Surrogate-model predictions

Crystal; Theory; Remark; Ideal work of separation (W_sep) [J/m²]
P63/mmc Mo2GaC(10-12) on P21/m Pt6Si5(001); ML-estimated r²SCAN+rVV10; -; 3.1
cubic ErSb(100) deposited on rhombohedral KLaS2(10-14); ML-estimated r²SCAN+rVV10; this method failed a lab check: work of separation; 1
hexagonal Dy(10-11) deposited on hexagonal Sr(0001); ML-estimated r²SCAN+rVV10; -; 1.2
R32 Ni3Se2(01-12) on Pa-3 PtP2(100); ML-estimated r²SCAN+rVV10; this method failed a lab check: work of separation; 1.7